## Lu5Eu11O24 (space group P3c1)
ML-r2SCAN results
largest shear d: 1.54 pC/N

## Sr3WTe5 (space group I-4)
ML-r2SCAN results
largest shear d: 41 pC/N

## Y3Sc9Ga4Ni4S28 (space group Cmm2)
ML-r2SCAN and HSE06 results
largest shear d: 5.7 pC/N

## VGa3Sb4 (space group P-43m)
ML-r2SCAN results
largest shear d: 5.5 pC/N

## Zn2AlPN4 (space group Pmn21)
ML-r2SCAN results
largest shear d: 4.5 pC/N

## LuInS3 (space group Cmc21)
ML-r2SCAN+rVV10 and r2SCAN results
largest shear d: 10.5 pC/N

## Zn2Sn2As3P (space group C2)
ML-r2SCAN+rVV10 and r2SCAN results
largest shear d: 1.51 pC/N

## Nb2Ir2GaSb (space group I-42d)
ML-r2SCAN results
largest shear d: 6.1 pC/N

## CsTmSiS4 (space group P212121)
ML-r2SCAN+rVV10 and r2SCAN results
largest shear d: 2.19 pC/N

## CaSbAsO6 (space group P312)
ML-r2SCAN results
largest shear d: 3.9 pC/N

## MgCdTe2 (space group P-4m2)
ML-r2SCAN+rVV10 and r2SCAN results
largest shear d: 7.0 pC/N

## HgZnS2 (space group Cm)
ML-r2SCAN+rVV10 and r2SCAN results
largest shear d: 16.6 pC/N

## HgBe2S3 (space group Fdd2)
ML-r2SCAN results
largest shear d: 4.6 pC/N

## LaBS3 (space group Pna21)
ML-r2SCAN results
largest shear d: 11.1 pC/N

## PdSi3In2 (space group P1)
ML-r2SCAN results
largest shear d: 14.9 pC/N

## Na2Pb2O3 (space group I213)
ML-r2SCAN results
largest shear d: 1.59 pC/N

## MgSnSb2 (space group I-42d)
ML-r2SCAN+rVV10 and r2SCAN results
largest shear d: 1.97 pC/N

## FeAs5WO15 (space group Cm)
ML-r2SCAN+U and HSE06 results
largest shear d: 9.7 pC/N

## MoN2 (space group P-6m2)
ML-r2SCAN results
largest shear d: 3.8 pC/N

## Zn2SSe (space group R3m)
ML-r2SCAN+rVV10 and r2SCAN results
largest shear d: 1.27 pC/N

## ScNbNiO6 (space group Pnc2)
ML-r2SCAN results
largest shear d: 12.7 pC/N

## BaSc2PbO6 (space group R3)
ML-r2SCAN+U and HSE06 results
largest shear d: 8.2 pC/N

## AgZn2AlTe4 (space group I-42m)
ML-r2SCAN+rVV10 and r2SCAN results
largest shear d: 1.54 pC/N

## Ag2GeSeS2 (space group Imm2)
ML-r2SCAN+rVV10 and r2SCAN results
largest shear d: 15.9 pC/N